Estimated by a model fitted to DFT

Fm-3m Fe3Al(111) on Pm-3m ErMg(111) | estimated r2SCAN+rVV10 | interface separation energy: 3 J/m²
rhombohedral Y2C (10-14) grown on tetragonal TiAl (110) | estimated r2SCAN+rVV10 | interface separation energy: 2 J/m²
P63/mmc InSe(0001) on Fm-3m Rb2TeCl6(111) | estimated r2SCAN+rVV10 | interface separation energy: 0.2 J/m²
bcc Li (110) grown on tetragonal BaTiO3 (110) | estimated r2SCAN+rVV10 (remark: this method failed a lab check: work of separation) | interface separation energy: 1.6 J/m²
cubic YPd3 (100) grown on pyroxene-type BiGaO3 (010) | estimated r2SCAN+rVV10 (remark: this method failed a lab check: work of separation) | interface separation energy: 1.3 J/m²
orthorhombic YGe3 (010) grown on hexagonal Nb3Te4 (10-10) | estimated r2SCAN+rVV10 | interface separation energy: 1.5 J/m²
L10 NbIr (101) grown on cubic BaMoO3 (100) | estimated r2SCAN+rVV10 | interface separation energy: 3.2 J/m²
P63/mmc Mg(0001) on P-6m2 ZrTe(10-11) | estimated r2SCAN+rVV10 | interface separation energy: 1.4 J/m²
F-43m GaAs(110) on Fm-3m Rb2TeCl6(110) | estimated r2SCAN+rVV10 | interface separation energy: 0.6 J/m²
tetragonal ZnSnP2 (110) grown on tetragonal Pb2ZrTiO6 (100) [perovskite (110)] | estimated r2SCAN+rVV10 | interface separation energy: 1.1 J/m²
antiperovskite Ti3InN (111) grown on α-Ti3AlC2 (0001) | estimated r2SCAN+rVV10 | interface separation energy: 4.7 J/m²
CuPd(110) on LaScO3(010) (orthorhombic perovskite structure) | estimated r2SCAN+rVV10 (remark: this method failed a lab check: a work of adhesion's change between two substrates) | work of interfacial separation per unit area: 1.4 J/m²
β-MoTe2 (001) grown on orthorhombic PdGe (111) | estimated r2SCAN+rVV10 | interface separation energy: 1.2 J/m²
P6/mmm TaB2(0001) on P-3c1 Mg4Nb2O9(0001) | estimated r2SCAN+rVV10 (remark: this method failed a lab check: work of separation) | interface separation energy: 2.9 J/m²
cubic ZrN (100) grown on cubic BaS (100) | estimated r2SCAN+rVV10 (remark: this method failed a lab check: work of separation) | interface separation energy: 0.8 J/m²
fcc Pd (100) grown on tetragonal TiSb2 (101) | estimated r2SCAN+rVV10 | interface separation energy: 3.6 J/m²